ML estimates for known or invented materials:

formula & space group & case & theory & volumetric specific heat at constant volume [MJ/(m³ K)] \\
\hline
K3MgBe3Cd2AsO10 & R3m & at 300 K & ML-r2SCAN & 2.42 \\